Compound & Symmetry & Method & Spin-splitting parameter α of the valence band [eV Å] \\
\hline
RbAc$_5$O$_8$ & Pnma & ML-r2SCAN + spin-orbit coupling & 0.0000 \\
Fr$_2$PbSe$_3$ & Cmcm & ML-r2SCAN + spin-orbit coupling & 0.0000 \\
SbAs$_7$O$_{20}$ & P1 & ML-r2SCAN + spin-orbit coupling & 0.0635 \\
Se$_6$H$_4$O$_2$NOs & P2$_1$ & ML-r2SCAN + spin-orbit coupling & 0.2370 \\
CaMg$_6$Be$_2$As$_4$N$_2$ & P$\bar{3}$m1 & ML-r2SCAN + spin-orbit coupling & 0.0000 \\
Si$_2$TeS$_3$ & P222$_1$ & ML-r2SCAN + spin-orbit coupling & 0.1282 \\
ScNb$_3$O$_9$ & C2/c & ML-r2SCAN + spin-orbit coupling & 0.0000 \\
Cs$_2$BeCl$_4$ & Pnma & ML-r2SCAN + spin-orbit coupling & 0.0000 \\
Mg$_3$MnGe$_4$O$_{12}$ & C2/c & ML-r2SCAN + spin-orbit coupling & 0.0000 \\
C2H9GeNS & P1 & ML-r2SCAN + spin-orbit coupling & 0.0950 \\
Cs2PdI3Cl & Amm2 & ML-r2SCAN + spin-orbit coupling & 0.0799 \\
NaLuBeF$_6$ & P2$_1$/m & ML-r2SCAN + spin-orbit coupling & 0.0000 \\